Machine-learning estimates, not calculations

## 4H-silicon carbide (P63mc), Sn-for-C substitution complexed with a P-for-C substitution
ML-predicted HSE06 results
binding energy of the complex for P_C^{•} + Sn_C^{•} -> (P_C–Sn_C)^{••} (positive means attraction): -0.42 eV

## HfO2 (Pca21), Cu on Hf's site next to Y on Hf's site
ML-predicted HSE06 results
binding energy of the complex for Cu_Hf′′ + Y_Hf′ -> (Cu_Hf–Y_Hf)′′′ (positive means attraction): -0.06 eV

## β-Ga2O3 (C2/m), C on O's site next to Sc on Ga's site
ML-HSE06 results
binding energy of the complex for C_O^{×} + Sc_Ga^{×} -> (C_O–Sc_Ga)^{×} (positive means attraction): -0.63 eV

## diamond-cubic Ge (Fd-3m), vacancy of Ge next to interstitial vanadium (V, which isn't a vacancy)
estimated HSE06 results
binding energy of the complex for Va_Ge′ + vanadium_i^{••} -> (Va_Ge–vanadium_i)^{•} (positive means attraction): 2.23 eV

## α-quartz GeO2 (P3121), Be on Ge's site next to Si on O's site
ML-estimated HSE06 results
binding energy of the complex for Be_Ge^{×} + Si_O^{••} -> (Be_Ge–Si_O)^{••} (positive means attraction): 5.92 eV

## diamond cubic Si (Fd-3m), Se on Si's site next to interstitial Li
ML-predicted HSE06 results
binding energy of the complex for Se_Si^{•} + Li_i^{•} -> (Se_Si–Li_i)^{••} (positive means attraction): -0.23 eV

## 2H-aluminum nitride, Li interstitial complexed with a Zn-for-Al substitution
ML-predicted HSE06 results
binding energy of the complex for Zn_Al^{×} + Li_i^{•} -> (Zn_Al–Li_i)^{•} (positive means attraction): 0.3 eV

## hexagonal lanthana, F-for-O substitution complexed with a Cl-for-O substitution
ML-estimated HSE06 results
binding energy of the complex for Cl_O^{×} + F_O^{×} -> (Cl_O–F_O)^{×} (positive means attraction): 0.35 eV

## rhombohedral perovskite LAO, Cl-for-O substitution complexed with a Ba-for-Al substitution
surrogate HSE06 results
binding energy of the complex for neutral defects (positive means attraction): 4.74 eV

## monoclinic ZrO2 (P21/c), Sr on Zr's site next to Zn on Zr's site
ML-HSE06 results
binding energy of the complex for Sr_Zr^{×} + Zn_Zr^{×} -> (Sr_Zr–Zn_Zr)^{×} (positive means attraction): 1.42 eV

## α-aluminum oxide, Li interstitial complexed with a Li-for-Al substitution
estimated HSE06 results
binding energy of the complex for Li_Al^{×} + Li_i^{•} -> (Li_Al–Li_i)^{•} (positive means attraction): 0.79 eV

## bixbyite indium(III) oxide (Ia-3), Ba-for-In substitution complexed with an Al-for-In substitution
ML-predicted HSE06 results
binding energy of the complex for neutral defects (positive means attraction): 0.69 eV

## zinc-blende SiGe, Ru-for-Ge substitution complexed with an In-for-Si substitution, atomically ordered alloy
ML-estimated HSE06 results
binding energy of the complex for In_Si′ + Ru_Ge^{×} -> (In_Si–Ru_Ge)′ (positive means attraction): 0.49 eV

## diamond (carbon), Cu interstitial complexed with substitutional Al
surrogate HSE06 results
binding energy of the complex for Al_C′ + Cu_i^{•} -> (Al_C–Cu_i)^{×} (positive means attraction): 1.73 eV

## HZO (Pc), P-for-O substitution complexed with a La-for-Zr substitution, atomically ordered alloy
ML-predicted HSE06 results
binding energy of the complex for Fermi level at the conduction band minimum (positive means attraction): -0.15 eV

## wurtzite GaN (P63mc), vacancy of N next to a vacancy of N
ML-predicted HSE06 results
binding energy of the complex for Va_N^{•} + Va_N^{•••} -> (Va_N–Va_N)^{••••} (positive means attraction): -0.88 eV